A fitted model's guesses for real and hypothetical materials (not calculations).

Crystal & Functional & Remark & Static relative permittivity \\
\hline
melt-quenched amorphous WO$_{3}$-Ta$_{2}$O$_{5}$-La$_{2}$O$_{3}$ (molar ratio 78:17.7:4.3) & ML-r2SCAN meta-GGA & a learned potential made the glass & 12.8 \\